Estimated by a model fitted to DFT

wurtzite GaN, As replacing a Ga atom paired with a Ga vacancy | estimated HSE06 (remark: shallow levels aren't counted) | ε(+2/+1) above the valence band maximum 0.42 eV
monoclinic HfO2, As on the O site next to In on the Hf site | surrogate HSE06 | fixed-charge binding energy (q = +1) 1.07 eV
crystalline InGaZnO4, with Ga and Zn ordered in rows, Ta on In's site next to a vacancy of Zn | estimated HSE06 (remark: shallow levels aren't counted) | +1/0 level, VBM-referenced 0.62 eV
zinc-blende GaSb, interstitial Ru atoms carrying total charge +1 | ML-predicted r2SCAN | long-range migration barrier 0.57 eV